Note: every value here is a machine-learned estimate of the named method's result; none was calculated or measured. Some random noise has been added.

Checked the ML-estimated HSE06 hybrid DFT binding energy (positive if they attract) (between neutral defects) for a Re substitutional on Zr next to a Br substitutional on O in ZrSiO4 (zirconium(IV) silicate) (I4_1/amd, tetragonal) and got about 4.58 eV.
The ML-estimated HSE06 hybrid DFT prediction for the association energy for neutral pair from neutral constituents (energy released on pairing) of Cl_i-V_O in zircon-type ZrSiO4 is about 9.0 eV.
As for Sn on N's site next to interstitial Mn in Si2N2O (Cmc21), the binding energy (neutral defects, > 0 is attractive) with ML-estimated HSE06 hybrid DFT comes out at 4.65 eV.
The binding energy (positive if they attract) (between neutral defects) obtained with ML-estimated HSE06 hybrid DFT for Mg on the Zn site neighboring Se on the O site in B4 zinc oxide is about 0.54 eV.
Going by ML-estimated HSE06 hybrid DFT, the binding energy of the complex (neutral defects, isolated defects minus complex) for the Se-S pair (Se$_{As}$–S$_{i}$) in gallium(III) arsenide (GaAs) should be about 1.0 eV.
The pair dissociation energy (energy needed to split the neutral pair into isolated neutral defects) that ML-estimated HSE06 hybrid DFT assigns to Ti substituting for W paired with the Mo_W substitutional defect at nearest-neighbour distance in single-layer WS₂ is 1.3 eV.
Based on ML-estimated HSE06 hybrid DFT, the E_b (neutral pair from neutral constituents, positive means attraction) for a defect pair of molybdenum-site calcium and a molybdenum monovacancy in 2H-molybdenum disulphide (P63/mmc) is estimated at 0.6 eV.
For the defect-pair binding energy (all species neutral, positive for attraction) of the nearest-neighbour pair of an extra S atom on the monolayer and the Mn-on-W substitution in single-layer WS₂, ML-estimated HSE06 hybrid DFT yields 1.1 eV.
